Estimates for ideal, clean interfaces

compound & functional & remark & result \\
\hline
trigonal SnS$_2$ (0001) covered by tetragonal ThSiO$_4$ (100) & estimated r2SCAN+rVV10 & - & work per unit area to separate the interface into two free surfaces 0.4 J/m2 \\
rhombohedral NaYS$_2$ (0001) covered by orthorhombic HfSi (210) & estimated r2SCAN+rVV10 & this method failed a lab check: work of separation & work per unit area to separate the interface into two free surfaces 0.32 J/m2 \\
cubic LaS (100) covered by cubic Ag (111) & estimated r2SCAN+rVV10 & - & work per unit area to separate the interface into two free surfaces 1.29 J/m2 \\
orthorhombic SnWO$_4$ (010) covered by orthorhombic NiB (010) & estimated r2SCAN+rVV10 & this method failed a lab check: work of separation & work per unit area to separate the interface into two free surfaces 0.66 J/m2 \\
cubic Nb$_3$Au (100) covered by tetragonal TiGa$_3$ (001) & estimated r2SCAN+rVV10 & - & work per unit area to separate the interface into two free surfaces 3.78 J/m2 \\
C2/m Ni3Sn4(100) on Pm-3n Nb3Au(100) & estimated r2SCAN+rVV10 & - & work per unit area to separate the interface into two free surfaces 3.74 J/m2 \\
I41/a ZrGeO4(112) on Cmcm BaZnOS(110) & estimated r2SCAN+rVV10 & - & work per unit area to separate the interface into two free surfaces 1.54 J/m2 \\
P6222 NbSi2(0001) on Fm-3m CeO2(111) & estimated r2SCAN+rVV10 & this method failed a lab check: work of separation & work per unit area to separate the interface into two free surfaces 1.94 J/m2 \\
cubic CoGa (110) covered by trigonal Ta$_2$C (0001) & estimated r2SCAN+rVV10 & - & work per unit area to separate the interface into two free surfaces 4.68 J/m2 \\
monoclinic Ba$_2$ZnO$_3$ (001) covered by cubic TmMg (100) & estimated r2SCAN+rVV10 & this method failed a lab check: work of separation & work per unit area to separate the interface into two free surfaces 1.54 J/m2 \\
rhombohedral LaAlO$_3$ (01-12) covered by tetragonal CaWO$_4$ (001) & estimated r2SCAN+rVV10 & - & work per unit area to separate the interface into two free surfaces 1.42 J/m2 \\
Pm-3m MgAu(110) on Fddd TiGe2(111) & estimated r2SCAN+rVV10 & - & work per unit area to separate the interface into two free surfaces 1.46 J/m2 \\
rhombohedral RbLuS$_2$ (10-14) covered by monoclinic As$_2$Se$_3$ (010) & estimated r2SCAN+rVV10 & - & work per unit area to separate the interface into two free surfaces 0.36 J/m2 \\
rhombohedral YOF (0001) covered by rhombohedral RbLuO$_2$ (10-14) & estimated r2SCAN+rVV10 & - & work per unit area to separate the interface into two free surfaces 0.54 J/m2 \\
hexagonal Yb$_3$Si$_5$ (10-11) covered by cubic Mo (110) & estimated r2SCAN+rVV10 & - & work per unit area to separate the interface into two free surfaces 3.43 J/m2 \\
Fm-3m ThGe(100) on P-62m Pd2Ge(10-10) & estimated r2SCAN+rVV10 & - & work per unit area to separate the interface into two free surfaces 2.52 J/m2 \\
cubic RuAl (100) covered by orthorhombic TiB (001) & estimated r2SCAN+rVV10 & - & work per unit area to separate the interface into two free surfaces 7.85 J/m2 \\
orthorhombic AlInN$_2$ (100) [wurtzite (11-20)] covered by orthorhombic CoGe$_2$ (201) & estimated r2SCAN+rVV10 & this method failed a lab check: work of separation & work per unit area to separate the interface into two free surfaces 1.77 J/m2 \\
orthorhombic Ba$_2$PdF$_6$ (100) covered by hexagonal CoSn (0001) & estimated r2SCAN+rVV10 & this method failed a lab check: work of separation & work per unit area to separate the interface into two free surfaces 0.81 J/m2 \\
Fd-3m TiW(111) [bcc (111)] on I4/mmm In(101) & estimated r2SCAN+rVV10 & - & work per unit area to separate the interface into two free surfaces 2.87 J/m2 \\
tetragonal MgGeAs$_2$ (110) covered by hexagonal Hf$_2$S (10-12) & estimated r2SCAN+rVV10 & this method failed a lab check: work of separation & work per unit area to separate the interface into two free surfaces 2.7 J/m2 \\
monoclinic Sr$_2$B$_2$O$_5$ (100) covered by tetragonal CuGaS$_2$ (101) & estimated r2SCAN+rVV10 & - & work per unit area to separate the interface into two free surfaces 1.23 J/m2 \\
Fm-3m Pd(110) on Fm-3m PbTe(100) & estimated r2SCAN+rVV10 & this method failed a lab check: work of separation & work per unit area to separate the interface into two free surfaces 2.15 J/m2 \\
Fm-3m YPo(100) on I4/mcm Fe2B(001) & estimated r2SCAN+rVV10 & - & work per unit area to separate the interface into two free surfaces 2.21 J/m2 \\
cubic LiCl (100) covered by trigonal MgI$_2$ (0001) & estimated r2SCAN+rVV10 & - & work per unit area to separate the interface into two free surfaces 0.21 J/m2 \\
cubic ZrW$_2$ (111) covered by cubic PdCu$_3$ (111) & estimated r2SCAN+rVV10 & - & work per unit area to separate the interface into two free surfaces 4.46 J/m2 \\
cubic OsSi (110) covered by cubic LaSn$_3$ (110) & estimated r2SCAN+rVV10 & this method failed a lab check: work of separation & work per unit area to separate the interface into two free surfaces 2.72 J/m2 \\
CuPd (110) bonded to Ti-terminated TiB$_2$ (0001) & estimated r2SCAN+rVV10 & this method has passed no lab check, and failed one on pairs that react & reversible work per unit area to separate the interface into two free surfaces 4.93 J/m2 \\
Pd(001) on TiO2(101) (rutile structure) & estimated r2SCAN+rVV10 & this method failed a lab check: a work of adhesion's change between two substrates & reversible work per unit area to separate the interface into two free surfaces 1.31 J/m2 \\
cubic HoRh (110) covered by monoclinic TiO (20-1) & estimated r2SCAN+rVV10 & - & work per unit area to separate the interface into two free surfaces 2.54 J/m2 \\
orthorhombic IrSi (011) covered by orthorhombic NiSb$_2$ (010) & estimated r2SCAN+rVV10 & - & work per unit area to separate the interface into two free surfaces 1.65 J/m2 \\
rhombohedral PrAlO$_3$ (10-14) covered by cubic Yb (110) & estimated r2SCAN+rVV10 & this method failed a lab check: work of separation & work per unit area to separate the interface into two free surfaces 1.42 J/m2 \\